Estimated by a model fitted to DFT

According to ML-DFT-HSE06, the O–Na complex (O_i–Na_Ga) in monoclinic Ga2O3 has a binding energy E_b (positive means attraction) for (Na_Ga-O_i)′′ formed from Na_Ga′′ + O_i^{×} of 0.56 eV.

At the ML-DFT-HSE06 level, the vacancy–Zn complex (Va_Zn–Zn_Ga) in monoclinic InGaZnO4 (P2/m) (alloy in an ordered configuration) shows a binding energy E_b (positive means attraction) for neutral defects of 1.27 eV.

According to ML-predicted DFT-HSE06, the Mn–Lu complex (Mn_Ti–Lu_Ti) in anatase TiO2 has a binding energy E_b (positive means attraction) for (Lu_Ti-Mn_Ti)^{••} formed from Lu_Ti^{×} + Mn_Ti^{••} of 0.24 eV.

At the ML-predicted DFT-HSE06 level, the Sc–C complex (Sc_W–C_S) in tungstenite (WS2) (P63/mmc) shows a binding energy E_b (positive means attraction) for neutral defects of 0.59 eV.

According to surrogate DFT-HSE06, Zn on La's site next to interstitial O in hexagonal La2O3 (P-3m1) has a binding energy E_b (positive means attraction) for (Zn_La-O_i)^{••} formed from Zn_La^{×} + O_i^{••} of 0.68 eV.

According to ML-estimated DFT-HSE06, the vacancy–W complex (Va_Zn–W_Zn) in zinc-blende ZnTe has a binding energy E_b (positive means attraction) for neutral defects of 1.93 eV.

According to ML-predicted DFT-HSE06, the Mg–C complex (Mg_Si–C_Si) in diamond cubic Si has a binding energy E_b (positive means attraction) for p-type limit, E_F = E_v of 0.99 eV.

According to ML-estimated DFT-HSE06, the Na–vacancy complex (Na_i–Va_O) in monoclinic ordered Hf0.5Zr0.5O2 (Pc) (alloy in an ordered configuration) has a binding energy E_b (positive means attraction) for n-type limit, E_F = E_c of 0.96 eV.

According to surrogate DFT-HSE06, Mg on Mo's site next to Se on S's site in 2H-MoS2 (P63/mmc) has a binding energy E_b (positive means attraction) for (Mg_Mo-Se_S)′ formed from Mg_Mo′ + Se_S^{×} of 0.18 eV.

According to surrogate DFT-HSE06, the S–Cl complex (S_C–Cl_C) in 4H-SiC (P63mc) has a binding energy E_b (positive means attraction) for (Cl_C-S_C)^{•••} formed from Cl_C^{•} + S_C^{••} of -0.5 eV.

According to estimated DFT-HSE06, the C–In complex (C_i–In_Zr) in monoclinic ZrO2 (P21/c) has a binding energy E_b (positive means attraction) for (In_Zr-C_i)^{×} formed from In_Zr′ + C_i^{•} of 0.58 eV.

According to estimated DFT-HSE06, the H–P complex (H_i–P_Si) in α-quartz SiO2 (P3221) has a binding energy E_b (positive means attraction) for neutral defects of 4.17 eV.

According to surrogate DFT-HSE06, the Si–Cd complex (Si_In–Cd_Ga) in CuAu-I ordered In0.5Ga0.5As (P-4m2) (alloy in an ordered configuration) has a binding energy E_b (positive means attraction) for n-type limit, E_F = E_c of 0.39 eV.

At the surrogate DFT-HSE06 level, the N–La complex (N_i–La_Zn) in zinc-blende ZnSe (F-43m) shows a binding energy E_b (positive means attraction) for E_F = E_v + E_g/2 of 0.78 eV.

According to ML-DFT-HSE06, the Ti–As complex (Ti_Al–As_N) in wurtzite AlN has a binding energy E_b (positive means attraction) for (As_N-Ti_Al)^{•} formed from As_N^{×} + Ti_Al^{•} of 0.47 eV.

At the ML-estimated DFT-HSE06 level, the Mn–Ba complex (Mn_i–Ba_Sn) in rutile SnO2 shows a binding energy E_b (positive means attraction) for (Ba_Sn-Mn_i)^{•} formed from Ba_Sn′ + Mn_i^{••} of 3.01 eV.

According to ML-predicted DFT-HSE06, the vacancy–N complex (Va_O–N_O) in monoclinic HfO2 (P21/c) has a binding energy E_b (positive means attraction) for (N_O-Va_O)^{×} formed from N_O′ + Va_O^{•} of 0.44 eV.

At the ML-predicted DFT-HSE06 level, B on Zn's site next to interstitial H in wurtzite ZnO shows a binding energy E_b (positive means attraction) for (B_Zn-H_i)^{••} formed from B_Zn^{•} + H_i^{•} of 0.05 eV.

According to estimated DFT-HSE06, the H–Ti complex (H_i–Ti_Ga) in zinc-blende GaAs (F-43m) has a binding energy E_b (positive means attraction) for neutral defects of 1.22 eV.

According to ML-predicted DFT-HSE06, the Fe–In complex (Fe_i–In_Ga) in wurtzite GaN (P63mc) has a binding energy E_b (positive means attraction) for neutral defects of 0.1 eV.

According to ML-predicted DFT-HSE06, the O–In complex (O_i–In_Hf) in hafnon (HfSiO4) has a binding energy E_b (positive means attraction) for (In_Hf-O_i)′ formed from In_Hf′ + O_i^{×} of 0.12 eV.

According to ML-estimated DFT-HSE06, Nb on In's site next to interstitial C in bixbyite In2O3 (Ia-3) has a binding energy E_b (positive means attraction) for (Nb_In-C_i)^{••} formed from Nb_In^{••} + C_i^{×} of 0.61 eV.

At the ML-estimated DFT-HSE06 level, the Na–Hf complex (Na_i–Hf_Ga) in zinc-blende GaP (F-43m) shows a binding energy E_b (positive means attraction) for (Hf_Ga-Na_i)^{×} formed from Hf_Ga^{•} + Na_i^{•} + 2 e⁻ of -0.04 eV.

According to estimated DFT-HSE06, the F–C complex (F_As–C_Al) in zinc-blende AlAs has a binding energy E_b (positive means attraction) for (C_Al-F_As)^{••} formed from C_Al^{•} + F_As^{•} of 0.77 eV.

At the ML-estimated DFT-HSE06 level, the S–Be complex (S_O–Be_Al) in α-Al2O3 shows a binding energy E_b (positive means attraction) for (Be_Al-S_O)^{•••} formed from Be_Al^{•} + S_O^{••} of 3.36 eV.

At the ML-estimated DFT-HSE06 level, As on N's site next to interstitial H in beta-Si3N4 (P63/m) shows a binding energy E_b (positive means attraction) for (As_N-H_i)^{••} formed from As_N^{•} + H_i^{•} of -0.61 eV.

According to surrogate DFT-HSE06, Ge on Si's site next to Mo on Si's site in ZrSiO4 (I41/amd) has a binding energy E_b (positive means attraction) for neutral defects of 0.06 eV.

According to estimated DFT-HSE06, the Ni–As complex (Ni_i–As_In) in zinc-blende InP (F-43m) has a binding energy E_b (positive means attraction) for (As_In-Ni_i)^{•} formed from As_In^{•} + Ni_i^{×} of 0.36 eV.

According to ML-estimated DFT-HSE06, Sn on Ge's site next to a vacancy of Ge in zinc-blende SiGe (F-43m) (an ordered alloy) has a binding energy E_b (positive means attraction) for (Sn_Ge-Va_Ge)′ formed from Sn_Ge^{×} + Va_Ge′ of 0.44 eV.

According to ML-predicted DFT-HSE06, the S–Hf complex (S_O–Hf_Y) in cubic Y2O3 has a binding energy E_b (positive means attraction) for (Hf_Y-S_O)^{×} formed from Hf_Y^{×} + S_O^{×} of 0.56 eV.

At the estimated DFT-HSE06 level, the N–B complex (N_i–B_C) in diamond (C) shows a binding energy E_b (positive means attraction) for neutral defects of 3.34 eV.

At the ML-estimated DFT-HSE06 level, W on Be's site next to interstitial K in wurtzite BeO (P63mc) shows a binding energy E_b (positive means attraction) for (W_Be-K_i)′′ formed from W_Be′′ + K_i^{×} of 3.27 eV.